Surrogate-model predictions for real and hypothetical materials (not first-principles results)

compound	space group	functional	n
Li2Tb2PN3O6	P21/m	ML-r2SCAN and r2SCAN+rVV10	1.94
KGdSiS4	Pm	ML-r2SCAN and r2SCAN+rVV10	2.09
Cs2MnAs2S6	P2_1/c	ML-r2SCAN+rVV10 and PBEsol+U	2.27
Ga6GeSe4S12	P-1	ML-r2SCAN and HSE06	2.33
Ag3SiSe3	R-3	ML-r2SCANh, of the electrons alone, at long wavelengths	2.74
La2W2O7	I4_1/a	ML-hybrid DFT (HSE06)	2.43
BiTa7O19	P-6c2	ML-hybrid DFT (HSE06)	2.24
NbFeO4	I41md	ML-hybrid DFT (HSE06)	2.40
Ca4ZnO5	I4	ML-r2SCANh, of the electrons alone, at long wavelengths	1.90
KCr3SnPbF16	Pnma	ML-hybrid DFT (HSE06)	1.565
NaAs4O6Cl	P6/mmm	ML-r2SCAN and r2SCAN+rVV10	1.91
BF3	R-3c	ML-r2SCAN, of the electrons alone, at long wavelengths	1.360